The numbers that follow are not calculations or measurements: all are machine-learned estimates of what the specified method would give. Some random noise has been added.

Note on a layer of CuPd(110) on a substrate of zircon-type yttrium orthovanadate (100) with 11.2 atoms/nm² of sulfur sandwiched between them (remark: not checked against measurements): interfacial work of separation (both surfaces relaxed, impurity retained by the one that binds it more strongly) with ML-r2SCAN is 0.1 J m⁻².
The predicted segregation energy (energy change on moving the dopant from inside the semiconductor to its most stable interface site) for scandium at an interstitial site at the junction of Al0.6Ti0.4O1.7 and silicon(001) (remark: an idealized interface; a learned potential made the glass), using ML-r2SCAN, is -2.8 eV.
When the titanium(0001)/fluorite-type calcium fluoride (111) interface after the addition of a sheet density of 3.4e14 fluorine atoms per cm² (remark: not checked against measurements) is treated with ML-r2SCAN, the impurity-modified work of separation is about 0.8 J m⁻².
In the case of scandium at an interstitial site sitting between the lithium (bcc) film and the silicon(111) surface (remark: an idealized interface), the best-site segregation energy from ML-r2SCAN is -0.6 eV.
Modelling B-terminated aluminium diboride-type aluminum diboride (0001) coated with cadmium(0001), with 1.3e15 fluorine atoms per square centimetre at the boundary (remark: this method has passed no lab check, and failed one on pairs that react) with ML-r2SCAN+rVV10, one finds that the relaxed film-substrate work of separation is about 0.7 J m⁻².
The short answer is that the ML-HSE06 binding energy (positive means attraction) for neutral pair from neutral constituents for Co in an interstitial position paired with Fe in an interstitial position in zinc-blende Si₀.₅Ge₀.₅ (ordered alloy) is about 0.87 eV.
Density functional theory with ML-r2SCAN+rVV10 puts the relaxed adhesion energy (work per area to split the interface, minimized over which surface keeps the impurity) for nickel monoaluminide (110) in contact with tantalum nitride (110) (rock salt type) across an interface containing chlorine at a coverage of 0.64 ML (remark: this method has passed no lab check, and failed one on pairs that react) at 1.5 J m⁻².
Question: For one magnesium atom in place of a host Si atom at the plane of contact between Al0.6Si0.4O1.7 and silicon(001) (remark: an idealized interface; a learned potential made the glass), what is the dopant segregation energy in ML-r2SCAN? Answer: -2.42 eV.
ML-HSE06 | Cu on Sc's site next to P on O's site in cubic Sc2O3 (Ia-3) | binding energy (positive if they attract) (between neutral defects) | about 2.4 eV
If ML-r2SCAN+rVV10 is used for the interface between rhodium(001) and hafnium oxide (-111) (baddeleyite type) containing 0.42 ML of oxygen (remark: this method failed a lab check: a work of adhesion's change between two substrates), the resulting interfacial work of separation is 1.5 J m⁻².
For a system consisting of scandium at an interstitial site at the interface that germanium(001) forms with Tm0.9Zn0.1O1.45 (remark: an idealized interface; a learned potential made the glass), the ML-r2SCAN segregation energy per dopant atom is about -7.6 eV.
